Machine-learning estimates, not calculations

At the ML-hybrid DFT (HSE06) level, a complex of substitutional yttrium on the gallium site and substitutional fluorine on the phosphorus site in gallium phosphide (remark: shallow levels aren't counted) shows an E(+1/0) - E_VBM of 1.03 eV.
At the ML-predicted hybrid DFT (HSE06) level, a complex of hydrogen in an interstitial position and beryllium in an interstitial position in aluminum nitride (remark: shallow levels aren't counted) shows an E(+3/+1) - E_VBM of 1.67 eV.
At the surrogate hybrid DFT (HSE06) level, a complex of substitutional sodium on the gallium site and substitutional nitrogen on the oxygen site in IGZO (space group P2/m, #10) (an ordered alloy) (remark: shallow levels aren't counted) shows an E(+2/+1) - E_VBM of 1.79 eV.
According to estimated hybrid DFT (HSE06), O on Ge's site next to interstitial Si in zinc-blende SiGe (space group F-43m) (an ordered alloy) (remark: shallow levels aren't counted) has an E(+1/0) - E_VBM of 0.18 eV.
At the ML-predicted hybrid DFT (HSE06) level, a complex of lithium in an interstitial position and substitutional rhenium on the gallium site in beta-gallium oxide (remark: shallow levels aren't counted) shows an E(+4/+3) - E_VBM of 1.18 eV.
At the ML-hybrid DFT (HSE06) level, a complex of substitutional phosphorus on the zirconium site and substitutional indium on the zirconium site in monoclinic zirconia (space group P2_1/c, #14) (remark: shallow levels aren't counted) shows an E(+1/0) - E_VBM of 0.72 eV.
At the ML-hybrid DFT (HSE06) level, Ge on Zn's site next to interstitial Cu in wurtzite ZnO (space group P63mc) (remark: shallow levels aren't counted) shows an E(+3/+1) - E_VBM of 1.79 eV.
At the ML-predicted hybrid DFT (HSE06) level, a complex of substitutional magnesium on the indium site and substitutional boron on the indium site in bixbyite indium oxide (remark: shallow levels aren't counted) shows an E(+2/+1) - E_VBM of 0.33 eV.
At the ML-hybrid DFT (HSE06) level, a complex of beryllium in an interstitial position and substitutional boron on the carbon site in 4H-silicon carbide (space group P6_3mc, #186) (remark: shallow levels aren't counted) shows an E(+1/-1) - E_VBM of 2.81 eV.
According to ML-estimated hybrid DFT (HSE06), a complex of substitutional manganese on the hafnium site and substitutional magnesium on the hafnium site in hafnium oxide (space group Pca2_1, #29) (remark: shallow levels aren't counted) has an E(+1/-1) - E_VBM of 1.19 eV.
According to ML-predicted hybrid DFT (HSE06), a complex of substitutional iron on the yttrium site and substitutional fluorine on the oxygen site in cubic yttrium oxide (remark: shallow levels aren't counted) has an E(+1/0) - E_VBM of 2.68 eV.
According to ML-estimated hybrid DFT (HSE06), a complex of substitutional phosphorus on the zirconium site and substitutional aluminum on the zirconium site in ordered Hf0.5Zr0.5O2 (space group Pc, #7) (an ordered alloy) (remark: shallow levels aren't counted) has an E(0/-2) - E_VBM of 4.5 eV.